crystalline MoTaN2/amorphous Al2O3 interface, interfacial oxygen 7 nm⁻² | ML-r2SCAN (remark: a learned potential made the glass; this method failed a lab check) | effective work function of the metal on the dielectric: 5.63 eV
amorphous In17Ge13P70 | ML-r2SCAN with HSE06's shift (remark: a learned potential made the glass; this method failed a lab check) | predicted E_Tauc: 1.69 eV
Mg6O8Zr in Fm-3m | ML-HSE06 | predicted E_gap: 6.26 eV
film of Bi(0001) on SrO(110) (rock salt structure) | ML-r2SCAN+rVV10 with HSE06 band edges | n-SBH: 1.74 eV
(001) NiRh2Ru surface in Pmmm | ML-r2SCAN | γ_surf: 2.40 J m⁻²
Mo5Ge3(101) covered by TiSi(210) | ML-r2SCAN+rVV10 (remark: this method failed a lab check) | work of separation per unit area: 3.34 J m⁻²
ScGe3N5 in P63/m | ML-r2SCAN | optical dielectric constant: 5.28
(10-1) Cu2O5U surface in C2/m, from the bulk band edges | ML-r2SCAN | IP: 6.32 eV
Al0.875Ga0.125Sb/In0.0625Al0.9375Sb on In0.375Ga0.625As(001) | ML-HSE06+SOC (remark: this method failed a lab check) | conduction band discontinuity ΔE_c (positive if higher in the second layer): -0.05 eV
Si:H glass (73 at.% Si and 27 at.% H, mass density 2.319 g cm⁻³) | ML-r2SCAN+rVV10 (remark: a learned potential made the glass) | per-atom formation energy: 0.25 eV per atom
glassy TaCuP (atomic ratio Ta:Cu:P = 74:13:13) | ML-r2SCAN (remark: a learned potential made the glass) | per-atom formation energy: -0.09 eV per atom
La5Si3 on SiGe(110) | ML-r2SCAN with HSE06 band edges (remark: this method failed a lab check) | n-SBH: 0.66 eV
hexagonal MoTe2(0001)/HfSe3(001) junction | ML-r2SCAN+rVV10 with HSE06 band edges | valence band discontinuity ΔE_v (positive if higher in the film): 0.34 eV
P-3m1 CaMg2Sb2(0001) on R3m BaTiO3(11-20) | ML-r2SCAN+rVV10 (remark: this method failed a lab check) | work of separation per unit area: 0.97 J m⁻²
ordered ZrIn0.8Ga0.2 in P4/mmm, neutral V_{In} center, under indium-rich conditions | ML-r2SCAN | formation energy: 2.39 eV
amorphous P0.7Sc0.3O2.2 on 4H-SiC | ML-r2SCAN with hybrid band edges (remark: a learned potential made the glass; this method failed a lab check) | electron barrier height: 3.64 eV
K2BeSiS4 in P-42m, at 300 K | ML-r2SCAN | isotopically pure κ_ph: 3.3 W/(m·K)
ZnSnSb2(110) covered by Cu2SiSe3(010) | ML-r2SCAN+rVV10 (remark: this method failed a lab check) | work of separation per unit area: 0.62 J m⁻²
Cl2Cs2F2O2W in Imm2 | ML-r2SCAN | bulk modulus B_0: 15.3 GPa
GeSiSeS glass (atomic ratio Ge:Si:Se:S = 5:50:33:12) | an ML model of a learned potential | ρ: 3.10 g/cm3
1L ZrNCl/Ag(110) | ML-r2SCAN+rVV10 | unrelaxed interfacial cleavage energy: 0.47 J m⁻²
Ba5LaSi6 in Pnma | ML-r2SCAN (remark: without LO-TO splitting) | top zone-centre optical mode: 394 cm⁻¹
(121) CuPdSr surface in Imma | ML-r2SCAN+rVV10 | vacuum work function: 2.79 eV
PbZrxSn1−xO3 (x = 0.5)/KNbO3 heterojunction, (001) orientation, at the in-plane lattice constant of Ba0.5Ca0.5ZrO3 | an ML model of a dielectric-dependent hybrid+SOC (remark: this method failed a lab check) | conduction band discontinuity ΔE_c (positive if higher in the second layer): -1.08 eV
β-(AlxGa1−x)2O3 (x = 0.75)/β-(AlxIn1−x)2O3 (x = 0.75) heterojunction, (010) orientation, at the in-plane lattice constant of β-Ga2O3 | an ML model of a dielectric-dependent hybrid+SOC (remark: this method failed a lab check) | conduction band discontinuity ΔE_c (positive if higher in the second layer): -0.66 eV
Zn2GeSiN4 in I-4, Ni on Zn's site | ML-r2SCAN with HSE06 band edges (remark: further charges may be stable) | ε(0/1-) − E_v: 3.33 eV
NiSb2 on ZnS(001) | ML-r2SCAN with HSE06 band edges (remark: this method failed a lab check) | n-SBH: 1.72 eV
AgCo4Cs3Ir4 in Pmm2 | ML-PBEsol | modulus of elasticity in shear: 20.5 GPa
SrxPb1−xSnO3 (x = 0.5)/SrZrO3 heterojunction, (001) orientation, at the in-plane lattice constant of KTaO3 | an ML model of a dielectric-dependent hybrid+SOC (remark: this method failed a lab check) | valence band discontinuity ΔE_v (positive if higher in the first layer): 0.99 eV
Ga2O2NCl5 in P-1 | ML-r2SCAN | optical dielectric constant: 2.67
amorphous Ge70Te16Ag11Sn3 oxide | ML-r2SCAN+rVV10 (remark: a learned potential made the glass) | per-atom formation energy: -1.54 eV per atom
In7Pd3 in Im-3m, neutral V_{Pd} center, under palladium-rich conditions | ML-r2SCAN | formation energy: 1.77 eV